According to ML-r2SCAN meta-GGA, triclinic SmGa₈Co₆Si₆Ru₄ in P1 has a bulk elastic modulus of 174 GPa.
At the ML-r2SCAN meta-GGA level, orthorhombic NdTi₃Cr₁₂GaGeMo₃ in Pnma shows a bulk elastic modulus of 121 GPa.